rhombohedral CsLi₃AgF₅ in No. 166 | ML-r2SCAN, quasi-harmonic to first order | mean linear thermal expansion coefficient at room temperature from r2SCAN: 33.1 10⁻⁶/K
tetragonal W₂Os₄CuSb in No. 123 | ML-r²SCAN | predicted band gap: 0.00 eV
trigonal Hf₂TiSi₃(01-12) surface in No. 164 | ML-r²SCAN | E_vac − EF: 4.35 eV
triclinic Se₈Na₉NO₉Zn in No. 2 | ML-r2SCAN+rVV10 | bulk modulus B: 28.1 GPa
Co(100) (Fm-3m) contact to CdTe(110) (F-43m) | ML-r2SCAN+rVV10 with HSE06 band edges (remark: this method failed a lab check) | n-type Schottky barrier height: 0.01 eV
tetragonal Sc₃Ni₂Ru₄ in No. 141 | ML-r2SCAN, quasi-harmonic to first order | mean linear thermal expansion coefficient at room temperature from r2SCAN: 8.6 10⁻⁶/K
NbPtTe5 in Cmcm, (100) surface | ML-r²SCAN | specific surface energy: 0.11 J m-2
Ga₂AsSb(110) with an Au₃Cu overlayer | ML-r²SCAN | interface energy per unit area: 0.43 J m-2
orthorhombic ZrO₂ in No. 29, Hᵢ defect | an ML model of the study of a defect (r2SCAN, against HSE06's band edges, with one trapped carrier's self-interaction removed) (remark: further charges may be stable) | E_form (mid-gap Fermi level, growth conditions favoring the defect): 0.97 eV
amorphous 46.8TiO2-46.8HfO2-6.4B2O3 (mol%) | ML-r2SCAN+rVV10 (remark: a learned potential made the glass) | elastic modulus (E): 126 GPa
Pnnm OsP2(101) on F-43m AlAs(110) | ML-r2SCAN+rVV10 with HSE06 band edges | Ev(OsP₂) - Ev(AlAs): 0.41 eV
tetragonal Sr₂GeSiN₄ in No. 82 | ML-r²SCAN | electronic contribution to the dielectric constant: 4.88